Output of a DFT surrogate for known or invented materials:

Within ML-HSE06 hybrid DFT, KSr3Gd(PO4)3F (P-3, #147) is found to have an electronic dielectric constant of 2.66.

CoRhF5 (C2/c, #15) was studied in ML-r²SCAN+U and HSE06, where its electronic dielectric constant equals 2.73.

Within ML-r2SCAN meta-GGA, NaScO2 (P2_1/c, #14) is found to have an electronic dielectric constant of 3.49.

SrAs2O6 (P21/c) was studied in ML-r2SCAN meta-GGA, where its electronic dielectric constant equals 3.29.

Within ML-HSE06 hybrid DFT, In2TeO2 (I4_1md, #109) is found to have an electronic dielectric constant of 5.45.

Ca4V2O9 (P-1, #2) was studied in ML-HSE06 hybrid DFT, where its electronic dielectric constant equals 3.31.

Within ML-r²SCAN and r²SCAN+rVV10, RbK3Br4 (Cmmm, #65) is found to have an electronic dielectric constant of 2.48.

Within ML-HSE06 hybrid DFT, Sr6Ca3Si3Sb8P4 (P1) is found to have an electronic dielectric constant of 10.2.